Values estimated by a neural network (not simulated directly):

compound  symmetry  case  method  remark  result
tetragonal magnesium mercury zinc selenide (MgHgZn2Se4)  I-42m  La on the Hg site, at the defect's most favorable μ limit  ML-r²SCAN with HSE06 band edges  further charges may be stable  E_form (EF at midgap) 1.39 eV
triclinic iron aluminum oxide (Fe3AlO6)  P-1  native Fe interstitial  ML-r²SCAN with HSE06 band edges  further charges may be stable  (+1/0) thermodynamic transition level above the valence band edge 3.08 eV
tetragonal Ga4GeSb2Te(301) surface  I-4  -  ML-r²SCAN+rVV10  -  ionisation energy 4.78 eV
La3AlO6  P2/m  (11-3) surface, from the bulk band edges  ML-r2SCAN  -  ionisation energy 5.60 eV
monoclinic aluminum hafnium tantalum oxide (AlHf2TaO8)  P2  (110) face  ML-r2SCAN  -  ionisation energy 7.49 eV
orthorhombic SrHfSeS2  C222_1  -  ML-r²SCAN+rVV10  -  hole effective mass mh* 0.73 mₑ
tetragonal zinc gallium selenide  I-4  N on the Se site, at the defect's most favorable μ limit  ML-r²SCAN with HSE06 band edges  further charges may be stable  E_form (EF at midgap) 2.26 eV
TaB/GaN (0001) contact  -  -  ML-r2SCAN  -  γ_int 1.69 J m⁻²